ML estimates for materials that may not exist (not simulated directly):

Compound  Symmetry  Functional  Density-of-states mass m$_{d}$* for holes [m0]
Cs$_{2}$GeI$_{2}$Br$_{2}$  I4/mmm  ML-r2SCAN+rVV10  0.60
RbNaTiO3  C2/c  ML-DFT-r2SCAN  6.3
MgV$_{3}$P$_{6}$O$_{24}$  P1  ML-r2SCAN+U  9.0
Mo10H8B2O4F4  C2/m  ML-r2SCAN+rVV10  5.5
Sr(OH)Br·4H2O  P-1  ML-r2SCAN+rVV10  7.8
Zn$_{2}$As$_{2}$O$_{6}$  C2/m  ML-r2SCAN+rVV10  2.93
GeCO$_{3}$  I$\bar{4}$m2  ML-DFT-r2SCAN  4.2
LiCaUF8  I-4  ML-r2SCAN+U  27.9
lithium barium iron hydride LiBa$_{4}$Fe$_{2}$H$_{13}$  P6$_{3}$/mmc  ML-DFT-r2SCAN  23.8
CaZrSiO5  C2/c  ML-DFT-r2SCAN  6.1
Fr$_{2}$UO$_{2}$S$_{2}$  C2/m  ML-r2SCAN+rVV10  6.7
BaZrGe$_{15}$Se$_{13}$S$_{5}$  Cm  ML-r2SCAN+rVV10  1.79
VFe$_{2}$P$_{3}$Se$_{12}$O$_{3}$  P$\bar{1}$  ML-r2SCAN+U  5.0
intermetallic BaScIn  Pnma  ML-DFT-r2SCAN  2.38
lithium thallium iron chloride LiTlFe$_{2}$Cl$_{8}$  C2/m  ML-r2SCAN+U+rVV10  5.5
zinc manganese tantalum oxide Zn$_{2}$MnTa$_{2}$O$_{8}$  C2/c  ML-r2SCAN+U  11.8
Li2Ni(PO4)F  Pnma  ML-r2SCAN+U  5.7
Mg(BH$_{4}$)$_{2}$  I4$_{1}$22  ML-DFT-r2SCAN  3.60
Fr4SrCa3Br12  No. 229  ML-r2SCAN+rVV10  7.5
C$_{2}$H$_{8}$Br$_{3}$CuNdO  P$\bar{1}$  ML-r2SCAN+rVV10  9.2
Mn(TeO2)2(AsF6)2  Fdd2  ML-r2SCAN+U  13.3
Li2Ba2LaS5  C2/m  ML-DFT-r2SCAN  2.83
Nd6Si4Se17  P-1  ML-DFT-r2SCAN  2.72
gallium aluminum vanadium sulfide Ga$_{2}$AlV$_{12}$S$_{24}$  Imm2  ML-DFT-r2SCAN  5.7
potassium sodium nickel fluoride K$_{2}$NaNiF$_{6}$  P2$_{1}$/c  ML-DFT-r2SCAN  9.0
Al$_{4}$H$_{4}$Ag$_{2}$O$_{4}$S  P2$_{1}$/c  ML-r2SCAN+rVV10  4.1
potassium hafnium vanadium oxide K$_{2}$HfV$_{2}$O$_{8}$  P$\bar{3}$  ML-DFT-r2SCAN  16.4
Rb2POF5  I4mm  ML-DFT-r2SCAN  16.6
ordered BaSr$_{0.75}$Ca$_{0.25}$SiS$_{4}$  P2$_{1}$/m  ML-r2SCAN+rVV10  2.69
LiTe6H20C20S13  P21  ML-r2SCAN+rVV10  4.7
yttrium scandium niobium oxide Y$_{7}$ScNb$_{8}$O$_{32}$  C2  ML-DFT-r2SCAN  5.1
rubidium strontium tantalum oxide RbSrTaO$_{4}$  Pm  ML-r2SCAN+rVV10  7.3